According to ML-r2SCAN, the (001) surface of Ca2ZnAsP (P1) has a surface energy of 0.75 J m-2.
According to ML-r2SCAN, orthorhombic Mo3W2Ge3(110) surface (No. 72) has a surface energy of 1.70 J m-2.
At the ML-r2SCAN level, trigonal Sn2Ni4Mg3(10-11) surface (No. 164) shows a surface energy of 1.20 J m-2.
According to ML-r2SCAN, orthorhombic In5ZnCo6(010) surface (No. 65) has a surface energy of 1.13 J m-2.
According to ML-r2SCAN, monoclinic SnK3O4(111) surface (No. 13) has a surface energy of 0.40 J m-2.
According to ML-r2SCAN+rVV10, orthorhombic GaAg2BaS4(010) surface (No. 23) has a surface energy of 0.49 J m-2.
According to ML-r2SCAN, monoclinic MoZn3O5(100) surface (No. 12) has a surface energy of 0.78 J m-2.
At the ML-r2SCAN level, orthorhombic MoO2(310) surface (No. 19) shows a surface energy of 1.48 J m-2.
At the ML-r2SCAN level, triclinic Zr4HfSiN2O2(01-2) surface (No. 1) shows a surface energy of 1.60 J m-2.
At the ML-r2SCAN+rVV10 level, the (100) surface of Sr3BeSe4 (P-43m) shows a surface energy of 0.46 J m-2.
At the ML-PBEsol level, the (10-10) surface of HfZr3GaTa2Pd2 (P63mc) shows a surface energy of 2.05 J m-2.
According to ML-r2SCAN, the (010) surface of La5Bi (Cmmm) has a surface energy of 0.67 J m-2.
According to ML-r2SCAN, monoclinic Sc4Y2CS5(10-1) surface (No. 12) has a surface energy of 0.75 J m-2.
At the ML-r2SCAN+rVV10 level, tetragonal ordered In0.5Ga0.5P(112) surface (No. 115) shows a surface energy of 0.88 J m-2.
At the ML-r2SCAN+rVV10 level, monoclinic ScBiTe3(001) surface (No. 10) shows a surface energy of 0.16 J m-2.
At the ML-r2SCAN level, the (010) surface of Ta2C (Pbcn) shows a surface energy of 3.42 J m-2.
According to ML-r2SCAN, tetragonal NiMg(212) surface (No. 123) has a surface energy of 1.54 J m-2.
At the ML-r2SCAN level, tetragonal Zr11Cu10Ba12O39(001) surface (No. 111) shows a surface energy of 1.02 J m-2.
According to ML-r2SCAN+U, monoclinic LaTeO4(11-1) surface (No. 15) has a surface energy of 0.55 J m-2.
At the ML-r2SCAN level, orthorhombic MnSb2(010) surface (No. 58) shows a surface energy of 0.65 J m-2.
According to ML-r2SCAN, orthorhombic Y6VP8Ir9RuRh5(103) surface (No. 71) has a surface energy of 1.88 J m-2.
According to ML-r2SCAN, triclinic Cd16TiGe15As8P24(1-11) surface (No. 1) has a surface energy of 0.71 J m-2.
According to ML-r2SCAN, rhombohedral InMgO2(10-14) surface (No. 166) has a surface energy of 0.50 J m-2.
At the ML-r2SCAN level, rhombohedral Fe3Mg2La4(11-20) surface (No. 160) shows a surface energy of 0.79 J m-2.